Learned estimates of DFT results for possibly hypothetical materials:

We ran ML-r²SCAN on Cu$_2$MgSnS$_4$ (copper magnesium tin sulfide) [#111] and found that its C66 is 36.9 GPa.